YCuZnP2 (yttrium copper zinc phosphide) [No. 156] was studied in ML-DFT (r2SCAN), where its hole mass equals 0.31 m_e.
The H_Ge defect in zirconium germanate (ZrGeO4) [No. 65] was studied in an ML model of the study of a defect (r2SCAN, against HSE06's band edges) (remark: further charges may be stable), where its defect's formation energy in mid-gap, under the growth that favours it equals 1.9 eV.
Within ML-DFT (r2SCAN), Si-H-Mo-N glass (32 at.% H, 15 at.% Mo and 11 at.% N, balance Si, density 2.032 g/cm³) (remark: a learned potential made the glass) is found to have a static dielectric constant of 11.
Within ML-DFT (r2SCAN), intermetallic Sc3MnRh4 [No. 123] is found to have a formation energy of -0.9 eV/atom.
Within an ML model of the study of adsorption in HSE06 (starting from r2SCAN's structures), the (110) surface of andalusite (Al2SiO5) is found to have an adsorption energy of OH by HSE06 of 2.0 eV.
Within ML-DFT (r2SCAN), Sr2Zn(BO3)2 [No. 2] is found to have an electronic permittivity of 3.0.
Within ML-DFT (r2SCAN), the a-ZrO2–crystalline WTiC2 interface, interfacial oxygen 4.5 nm⁻² (remark: a learned potential made the glass) is found to have a unrelaxed work of separation of 3.5 J/m².
The (001) surface of SrMgCr(AsO4)2 [No. 2] was studied in ML-r2SCAN+U, where its surface energy equals 0.7 J/m2.
Ti2Sn3O10 (titanium tin oxide) [No. 35] was studied in ML-DD-r2SCANH with spin-orbit coupling, where its estimated band gap equals 4.2 eV.
A neutral Y vacancy in CaY2O(OH)6·2H2O [P-1] (Y-rich) was studied in ML-r2SCAN+rVV10, where its formation energy equals 13.5 eV.
ordered Sr2CaSb0.25As1.75 [No. 122] was studied in ML-HSE06+D3, where its estimated band gap equals 1.8 eV.
Within ML-DFT (r2SCAN), amorphous Si84La16 oxynitride with 14% N (remark: a learned potential made the glass) is found to have an estimated gap with tail states of 3.7 eV.
Within ML-r2SCAN, quasi-harmonic to first order, RbNaS [P4/nmm] is found to have a mean linear thermal expansion at 300 K by r2SCAN of 28 10⁻⁶/K.
Na2SmInO4 (sodium samarium indium oxide) [No. 164] (at T = 300 K) was studied in ML-DFT (r2SCAN), where its isotopically pure lattice thermal conductivity equals 6 W/(m K).
Within ML-r2SCAN with HSE06 band edges, VPd2/O-terminated diamond(110) (remark: this method failed a lab check) is found to have an electron barrier of 3.2 eV.
Within ML-hybrid DFT (HSE06), Mg8Se7S [F-43m] is found to have an estimated band gap of 3.6 eV.
Within ML-r2SCAN+rVV10 with HSE06 band edges, CuPd(110) on Mg-ended KMgF3(001) (cubic perovskite structure) is found to have an electron barrier of 4.9 eV.
Within ML-hybrid DFT (HSE06), Ra3In4Ga4P5N5 [No. 2] is found to have a formation energy of -0.5 eV/atom.
Ca3RuSb3 (calcium ruthenium antimonide) [No. 230] was studied in ML-DFT (r2SCAN), where its formation energy equals -0.8 eV/atom.
Within ML-hybrid DFT (HSE06), amorphous Si63Al37 oxide (remark: a learned potential made the glass) is found to have an estimated gap with tail states of 5.9 eV.
In0.9375Ga0.0625As/Hg0.0625Zn0.9375Te on ZnTe(110) was studied in ML-HSE06 + spin-orbit coupling (remark: this method failed a lab check), where its electron barrier from the first layer into the second equals 1.5 eV.
BaAs2F8 [No. 12] was studied in ML-r2SCAN+rVV10, where its estimated band gap equals 5.4 eV.
Sc4Hf2C5 [C2/m] was studied in ML-DFT-PBEsol, where its bulk modulus equals 147 GPa.
Within ML-DFT (r2SCAN), MgZnBe2O4 [Pc] is found to have a static dielectric constant of 7.